La$_2$Lu$_3$Ga$_3$S$_2$F$_{14}$ (space group Cmcm, no. 63) | ML-r²SCAN+SOC | conduction-band spin splitting Δ$_c$: 0 meV
K3Sr2H4S2Br3 (space group P63mc) | ML-r²SCAN+SOC | conduction-band spin splitting Δ$_c$: 0 meV
Gd2NHSe (space group I-4m2) | ML-r²SCAN+SOC | conduction-band spin splitting Δ$_c$: 0 meV
Cs$_3$NaS$_2$ (space group P2$_1$/m, no. 11) | ML-r²SCAN+SOC | conduction-band spin splitting Δ$_c$: 0 meV
Ba$_3$AgBiO$_6$ (space group R$\bar{3}$c, no. 167) | ML-r²SCAN+SOC | conduction-band spin splitting Δ$_c$: 0 meV
C$_{21}$Na$_{28}$Br$_6$O$_3$ (space group P1, no. 1) | ML-r²SCAN+SOC | conduction-band spin splitting Δ$_c$: 0 meV
LiPF6 (space group Fm-3m) | ML-r²SCAN+SOC | conduction-band spin splitting Δ$_c$: 0 meV
AgAuGa$_2$Te$_4$ (space group I$\bar{4}$, no. 82) | ML-r²SCAN+SOC | conduction-band spin splitting Δ$_c$: 1 meV
Sr$_{26}$Zn$_{12}$HfO$_{40}$ (space group Cm, no. 8) | ML-r²SCAN+SOC | conduction-band spin splitting Δ$_c$: 0 meV
YPbO$_2$N (space group P6$_3$cm, no. 185) | ML-r²SCAN+SOC | conduction-band spin splitting Δ$_c$: 0 meV
lithium orthoplumbate (Li$_4$PbO$_4$) (space group Cmcm, no. 63) | ML-r²SCAN+SOC | conduction-band spin splitting Δ$_c$: 0 meV
Sr2SbH (space group R-3m) | ML-r²SCAN+SOC | conduction-band spin splitting Δ$_c$: 0 meV
K$_4$BeAs$_2$ (space group R$\bar{3}$m, no. 166) | ML-r²SCAN+SOC | conduction-band spin splitting Δ$_c$: 0 meV
NaSrBr$_3$ (space group R3c, no. 161) | ML-r²SCAN+SOC | conduction-band spin splitting Δ$_c$: 0 meV
Cs$_3$KBa$_4$Tl$_4$Cl$_{24}$ (space group P222, no. 16) | ML-r²SCAN+SOC | conduction-band spin splitting Δ$_c$: 0 meV
KBa$_3$Sn$_2$TaO$_{10}$ (space group I4mm, no. 107) | ML-r²SCAN+SOC | conduction-band spin splitting Δ$_c$: 0 meV